# ML estimates for known or invented materials (not calculations)

At the ML-r²SCAN level, GeHg2O7 [I-4m2] shows an estimated band gap of 0.37 eV.
According to ML-HSE, rhombohedral erbium(III) iodide [R-3, no. 148] (remark: 4f levels left out) has an estimated band gap of 3.77 eV.
According to ML-HSE06+SOC, the In0.5Ga0.5As0.25P0.75–Ge heterointerface on Ge(001) (remark: this method failed a lab check) has an electron barrier from the first layer into the second of -0.06 eV.
At the ML model of a dielectric-dependent hybrid+SOC level, Sr0.5Ca0.5Zr0.75Ti0.25O3/Ba0.5Sr0.5TiO3 on SrTiO3(001) (remark: this method failed a lab check) shows an electron barrier from the first layer into the second of -0.98 eV.
According to ML-r²SCAN+U, triclinic Ti7V8SiO28 [P1, no. 1] has an estimated band gap of 1.04 eV.
According to ML-r²SCAN+rVV10, FrK2Gd3S12 [Cm] has a formation energy of -1.44 eV per atom.
At the ML-r²SCAN level, a (11-1)-oriented surface of triclinic copper(II) selenate [P-1, no. 2] shows a surface energy of 0.29 J/m².
According to ML-GGA-PBEsol, trigonal W2ZrN2H [P-3m1, no. 164] has an estimated band gap of 0.00 eV.
At the ML-r²SCAN level, a (10-11)-oriented surface of rhombohedral Ti2O(O2)3 [R-3m, no. 166] shows a surface energy of 0.34 J/m².
According to ML-BEEF-vdW, on RPBE's structures, a (131)-oriented surface of orthorhombic Nb6PtC4 [Cmcm, no. 63] has an adsorption energy of N by BEEF-vdW of -1.86 eV.
According to ML-r²SCAN, the (10-1) surface of PbSc2S3 [C2/m] has a work function of 3.69 eV.
At the ML-r²SCAN level, monoclinic La7Ga9Cu4Ag6 [C2, no. 5] shows a bulk modulus of 75 GPa.
According to ML-r²SCAN, Hf in dilute solid solution in cubic magnesium metal [Fm-3m, no. 225] has a heat of solution from its element of 0.83 eV.
At the ML-r²SCAN level, monoclinic CaPd5S [P21, no. 4] shows a plasma frequency of 2.50 eV.
At the ML-r²SCAN level, a (111)-oriented surface of tetragonal Hf5Ru4Ir [P4/mmm, no. 123] shows a surface energy of 2.53 J/m².
At the ML-r²SCAN level, triclinic In10Re9Ir9N5 [P1, no. 1] shows a shear modulus of 76 GPa.
At the ML-r²SCAN+rVV10 level, orthorhombic La5C2Br9 [Pnma, no. 62] shows an electron effective mass of 7.2 electron masses.
At the ML-GGA-PBEsol level, cubic IrPt5Si [Im-3, no. 204] shows a shear modulus of 67 GPa.
At the ML-r²SCAN level, Na3VOSe3 [Cmc21] shows an electronic permittivity of 4.45.
At the ML-r²SCAN+rVV10 level, a film of Sr(111) on KBr(110) (rock salt structure) (remark: this method failed a lab check) shows a work of separation of 0.31 J/m².
At the ML-r²SCAN level, a (010)-oriented surface of monoclinic CsAg3S10 [P21/c, no. 14] shows an ionization energy of 4.82 eV.
According to ML-r²SCAN+rVV10, LiBr(100) on CuGaS2(101) (remark: this method failed a lab check) has a work of separation of 0.30 J/m².
At the ML-HSE level, monoclinic cobalt hydroxychloride [C2/m, no. 12] shows an estimated band gap of 4.31 eV.
According to ML-DD-RSH-CAM, vanadium replacing Tc in orthorhombic NaLi2Tc3O12 [Amm2, no. 38] (remark: further charges may be stable) has a transition level above valence band (0/-1) of 4.66 eV.
According to ML-r²SCAN+rVV10 with HSE06 band edges, P2/c GdTaO4(001) on P4/nmm LaCuOS(102), fit 2 (remark: 4f levels left out) has a valence offset (film less substrate) of -3.28 eV.
According to ML-r²SCAN, P and Al on each other's sites in AlB2P3 [Cc] (charge: 0) has an energy to exchange two nearby atoms of 2.77 eV.
According to ML-r²SCAN, cubic Dy3ScS6 [Ia-3, no. 206] (remark: 4f levels left out) has an estimated band gap of 2.35 eV.
According to ML-r²SCAN, triclinic AgAuS [P1, no. 1] has a shear modulus of 9.5 GPa.
According to ML-r²SCAN, monoclinic BFe6Sn3 [P21/m, no. 11] has a plasma frequency of 2.90 eV.
At the ML model of a dielectric-dependent hybrid+SOC level, β-AlIn0.25Ga0.75O3/β-Al0.5In0.5GaO3 on β-Al1.5In0.5O3(010) (remark: this method failed a lab check) shows a hole barrier from the first layer into the second of -0.31 eV.
At the ML-r²SCAN level, BaPbTeIF [P-1] (at 300 K) shows an isotopically pure lattice thermal conductivity of 0.75 W/(m K).
At the ML-r²SCAN level, a (010)-oriented surface of monoclinic SrLa4Al6O16 [Pm, no. 6] shows a surface energy of 1.59 J/m².